ML-r2SCAN with HSE06 band edges gives a Ti<sub>5</sub>Si<sub>3</sub>/GaN(0001) stack (remark: this method failed a lab check) an electron injection barrier of 0.25 eV.
ML-r2SCAN with HSE06 band edges gives ScIr on AlP(001) (remark: this method failed a lab check) an electron injection barrier of 0.45 eV.
ML-r2SCAN with HSE06 band edges predicts that an YIr/Si(111) stack, with H segregated at the interface (remark: this method failed a lab check) has an electron injection barrier of 0.34 eV.
ML-r2SCAN with HSE06 band edges gives a LaPd<sub>5</sub>/6H-SiC(0001) stack (remark: this method failed a lab check) an electron injection barrier of 1.21 eV.
ML-r2SCAN with HSE06 band edges predicts that an Y<sub>5</sub>Si<sub>3</sub>/ZnO(000-1) stack (remark: this method failed a lab check) has an electron injection barrier of -0.03 eV.
ML-r2SCAN with HSE06 band edges predicts that a SbLi<sub>2</sub>/Ge(100) stack (remark: this method failed a lab check) has an electron injection barrier of 0.42 eV.
ML-r2SCAN with HSE06 band edges predicts that a V<sub>3</sub>Sn/O-terminated diamond(100) stack (remark: this method failed a lab check) has an electron injection barrier of 2.94 eV.
ML-r2SCAN with HSE06 band edges predicts that Re on Si(110) (remark: this method failed a lab check) has an electron injection barrier of 0.46 eV.
ML-r2SCAN with HSE06 band edges gives a Zr<sub>5</sub>Pb<sub>3</sub>/SiGe(110) stack (remark: this method failed a lab check) an electron injection barrier of 0.56 eV.
ML-r2SCAN with HSE06 band edges gives an Au<sub>5</sub>Sn/InP(100) stack (remark: this method failed a lab check) an electron injection barrier of 0.46 eV.
ML-r2SCAN with HSE06 band edges predicts that a MoNi<sub>3</sub>/InGaAs<sub>2</sub>(110) stack (remark: this method failed a lab check) has an electron injection barrier of -0.14 eV.
ML-r2SCAN with HSE06 band edges predicts that a ScCo/diamond(100) stack (remark: this method failed a lab check) has an electron injection barrier of 4.06 eV.